Machine-learning estimates for materials that may not exist (not calculations):

amorphous (HfO2)0.883(B2O3)0.117
functional: ML-r²SCAN+rVV10
remark: a learned potential made the glass
formation energy: -3.52 eV/atom